Rough figures, taken from calculations and perturbed at random

crystal	system	method	remark	result
monoclinic HfO2	F on O's site next to Sc on Hf's site	approximate HSE06	at or just beyond a band edge in HSE06	transition level above valence band (-1/-2) 5.85 eV
wurtzite GaN	Cd on Ga's site next to Mn on Ga's site	approximate HSE06	-	thermodynamic charge transition level (+1/0) from the valence band 0.96 eV
β-Ga2O3	complex of In at a Ga site and Si on the Ga site	approximate HSE06	-	binding energy (positive if they attract) (Fermi level at mid-gap) 0.83 eV
Hf0.5Zr0.5O2 in hafnia's polar orthorhombic form, with Hf and Zr in alternate (001) planes	Al on Hf's site next to Sr on Hf's site	approximate HSE06	-	binding energy (positive if they attract) (Fermi level at the conduction band's bottom) -0.12 eV
4H-SiC	N_i-N_i complex	approximate HSE06	N_i can rearrange into a lower defect	binding energy (positive if they attract) (N_i(-1) + N_i(-1) → N_i–N_i(-2)) 0.83 eV
α-Al2O3	Ca_Al-Si_Al pair	approximate HSE06	-	complex binding energy for total charge +1 -0.15 eV
germanium	Sb_Ge-Sn_Ge pair	approximate HSE06	-	binding energy with pair and constituents neutral 0.14 eV